| compound | symmetry | system | method | remark | formation energy with Fermi level in mid gap [eV] |
|---|---|---|---|---|---|
| ZrMoSe4 | Amm2 | Mo self-interstitial, under the most favorable growth conditions for the defect | ML-r²SCAN+rVV10 with HSE06 band edges | further charges may be stable | 2.7 |